Machine-learning estimates, not calculations

Task: estimate the estimated r2SCAN+rVV10 result for YbHg(110) [Pm-3m] on top of NaYS2(10-14) [R-3m] (remark: this method failed a lab check: work of separation).
Answer: work of separation 0.91 J/m²

Task: estimate the estimated r2SCAN+rVV10 result for Al(001) on YPO4(100) (zircon structure) (remark: this method failed a lab check: a work of adhesion's change between two substrates).
Answer: work of separation 0.77 J/m²

Task: estimate the estimated r2SCAN+rVV10 result for TaC(100) [Fm-3m] on top of CaCd2Sb2(10-11) [P-3m1] (remark: this method failed a lab check: work of separation).
Answer: work of separation 0.8 J/m²

Q: What does estimated r2SCAN+rVV10 give for Ni3N(10-11) [P6322] on top of Zr2InN(0001) [P63/mmc]?
A: The work of separation is 4.9 J/m².

Task: estimate the estimated r2SCAN+rVV10 result for Hf(0001) [P63/mmc] on top of MnAl(001) [P4/mmm].
Answer: work of separation 4.15 J/m²

Task: estimate the estimated r2SCAN+rVV10 result for TaN(100) [Fm-3m] on top of PtO2(010) [Pnnm] (remark: this method failed a lab check: work of separation).
Answer: work of separation 4.29 J/m²

Q: What does estimated r2SCAN+rVV10 give for a Cu3Au(111) coating on Ti2N(101) (remark: this method has passed no lab check, and failed one on pairs that react)?
A: The work of separation is 2.91 J/m².

Q: What does estimated r2SCAN+rVV10 give for a Cu(001) coating on Ta3N5(011) (remark: this method failed its lab check)?
A: The work of separation is 1.52 J/m².

Q: What does estimated r2SCAN+rVV10 give for Pm-3m TbZn(110) on P63/mcm Ti5Si3(10-10)?
A: The work of separation is 3.1 J/m².

Task: estimate the estimated r2SCAN+rVV10 result for NdMg2(110) [Fd-3m] on top of K(110) [Im-3m].
Answer: work of separation 0.63 J/m²

Q: What does estimated r2SCAN+rVV10 give for Nb2Se3(10-1) [P21/m] on top of NbN(100) [Fm-3m]?
A: The work of separation is 1.17 J/m².

Task: estimate the estimated r2SCAN+rVV10 result for ScGe(010) [Cmcm] on top of K(111) [Im-3m].
Answer: work of separation 0.6 J/m²

Q: What does estimated r2SCAN+rVV10 give for Si3N4(10-10) [P63/m] on top of ScBO3(10-14) [R-3c]?
A: The work of separation is 1.58 J/m².

Task: estimate the estimated r2SCAN+rVV10 result for OsP2(001) [Pnnm] on top of Mg4Nb2O9(0001) [P-3c1].
Answer: work of separation 0.91 J/m²

Task: estimate the estimated r2SCAN+rVV10 result for Im-3m V(111) on P6/mmm LaCu2(10-11).
Answer: work of separation 2.98 J/m²

Task: estimate the estimated r2SCAN+rVV10 result for a NiAl(110) coating on Al-terminated Ta2AlC(0001) (remark: this method has passed no lab check, and failed one on pairs that react).
Answer: work of separation 3.12 J/m²

Task: estimate the estimated r2SCAN+rVV10 result for Be(0001) on BN(110) (zinc blende structure) (remark: this method failed its lab check).
Answer: work of separation 1.51 J/m²

Q: What does estimated r2SCAN+rVV10 give for MgAu(100) [Pm-3m] on top of UO3(100) [Pm-3m] (remark: this method failed a lab check: work of separation)?
A: The work of separation is 2.38 J/m².

Q: What does estimated r2SCAN+rVV10 give for I4/m Ga2Te5(121) on I4/mmm Rb2HgO2(001)?
A: The work of separation is 0.28 J/m².

Q: What does estimated r2SCAN+rVV10 give for ZrH2(101) [I4/mmm] on top of IrO2(101) [P42/mnm]?
A: The work of separation is 4.19 J/m².

Q: What does estimated r2SCAN+rVV10 give for NdGa2(0001) [P6/mmm] on top of Cs2TeBr6(111) [Fm-3m] (remark: this method failed a lab check: work of separation)?
A: The work of separation is 1.73 J/m².

Task: estimate the estimated r2SCAN+rVV10 result for Pmc21 ScAlN2(110) [wurtzite (10-10)] on P3121 BeF2(10-10).
Answer: work of separation 1.9 J/m²

Task: estimate the estimated r2SCAN+rVV10 result for P42/n Nb3Si(100) on R-3 MgPdF6(01-12) (remark: this method failed a lab check: work of separation).
Answer: work of separation 5 J/m²

Q: What does estimated r2SCAN+rVV10 give for Zr5Te4(110) [I4/m] on top of GeSe(100) [Pnma] (remark: this method failed a lab check: work of separation)?
A: The work of separation is 0.57 J/m².